Properties predicted by machine learning for real and hypothetical materials:

Crystal; Symmetry; Method; Result
Sr₄Se₃; R-3m; ML-r2SCAN+rVV10, quasi-harmonic to first order; r²SCAN orientation-averaged coefficient of linear thermal expansion at room temperature 15.1 ×10⁻⁶ K⁻¹
Nb₆C; P-1; ML-r2SCAN; mean linear CTE at room temperature 5.7 ×10⁻⁶ K⁻¹
Ag₂HfO₃; R3c; ML-r2SCAN, quasi-harmonic to first order; r²SCAN orientation-averaged coefficient of linear thermal expansion at room temperature 5.8 ×10⁻⁶ K⁻¹
Cr₂MoO₆; Pbcn; ML-r2SCAN, quasi-harmonic to first order; r²SCAN orientation-averaged coefficient of linear thermal expansion at room temperature 5.2 ×10⁻⁶ K⁻¹
TaNb₆Al; Cmmm; ML-r2SCAN, quasi-harmonic to first order; r²SCAN orientation-averaged coefficient of linear thermal expansion at room temperature 6.9 ×10⁻⁶ K⁻¹
Nb₂P; P-3m1; ML-r2SCAN; mean linear CTE at room temperature 6.7 ×10⁻⁶ K⁻¹
CsVN₂; Cmce; ML-r2SCAN, quasi-harmonic to first order; r²SCAN orientation-averaged coefficient of linear thermal expansion at room temperature 10.2 ×10⁻⁶ K⁻¹
Co₂SbAl; Fm-3m; ML-r2SCAN; mean linear CTE at room temperature 13.2 ×10⁻⁶ K⁻¹